compound  space group  case  theory  remark  result
ZnMnTeO<sub>6</sub>  #148  at T = 300 K  ML-r²SCAN+U  -  κ<sub>L</sub> (isotopically pure) 9.3 W/(m·K)
NaAgO  Cmcm  -  ML-DD-r²SCANH with spin-orbit coupling  -  predicted band gap E<sub>g</sub> 2.84 eV
Ca<sub>2</sub>CuZn<sub>2</sub>P<sub>3</sub>  #194  Cr substitutional on Zn  ML-HSE  further charges may be stable  trap level E<sub>t</sub> − E<sub>v</sub> (+1/0) 0.01 eV
SrCo<sub>2</sub>(AsO<sub>4</sub>)<sub>2</sub>  #14  As vacancy  ML-DD-RSH-CAM  further charges may be stable  trap level E<sub>t</sub> − E<sub>v</sub> (0/−1) 3.66 eV
amorphous Zr<sub>0.68</sub>Hf<sub>0.23</sub>La<sub>0.09</sub>O<sub>1.955</sub>  -  -  ML-r²SCAN+rVV10  a learned potential made the glass  E 134 GPa
Na2ZnPd2O6  C2/m  (20-1) surface  ML-r²SCAN  -  surface energy σ 0.99 J/m2
Ca<sub>5</sub>Cu<sub>3</sub>  #140  -  ML-r²SCAN  -  G-modulus 14.6 GPa
Sm3Al2RhO9  P-3m1  Al and Rh on each other's sites, charge: 0  ML-r²SCAN  -  energy cost of swapping two nearby atoms 0.29 eV
Na<sub>2</sub>PtCuAl<sub>4</sub>Ge<sub>2</sub>  #139  -  ML-r²SCAN, quasi-harmonic to first order  -  direction-averaged linear expansion coefficient α<sub>L</sub>(300 K) computed with the r2SCAN functional 18.2 ×10⁻⁶ K⁻¹
ZnP<sub>2</sub>O<sub>6</sub>  #15  interstitial H, in the growth environment that most promotes this defect  ML-r²SCAN with HSE06 band edges  further charges may be stable  formation energy for E<sub>F</sub> in the middle of the band gap 1.17 eV
Mo(110)/S-terminated Ti<sub>2</sub>SC(0001) interface  -  -  ML-r²SCAN+rVV10  this method failed a lab check  interfacial cleavage energy 3.22 J/m2
Pb<sub>3</sub>Mo on top of amorphous ZrO<sub>2</sub>  -  -  ML-r²SCAN  a learned potential made the glass; this method failed a lab check  effective work function of the metal on the dielectric 4.14 eV
K<sub>2</sub>Y<sub>2</sub>NpS<sub>6</sub>  #70  -  ML-r²SCAN+rVV10  -  predicted band gap E<sub>g</sub> 1.48 eV
F-43m GaP(100) on P21/c TaON(100)  -  -  ML-r²SCAN+rVV10 with HSE06 band edges  -  E<sub>v</sub>(GaP) - E<sub>v</sub>(TaON) 2.11 eV
Fe<sub>3</sub>CoB<sub>4</sub>(0 1 0) surface  #25  -  ML-RPBE  -  OH adsorption energy (RPBE) -0.25 eV
InGaAs<sub>2</sub>/amorphous Si<sub>0.4</sub>Hf<sub>0.6</sub>O<sub>2</sub> interface  -  -  ML-r²SCAN with hybrid band edges  a learned potential made the glass; this method failed a lab check  ΔE<sub>c</sub> (Hf<sub>0.6</sub>Si<sub>0.4</sub>O<sub>2</sub> relative to InGaAs<sub>2</sub>) 3.50 eV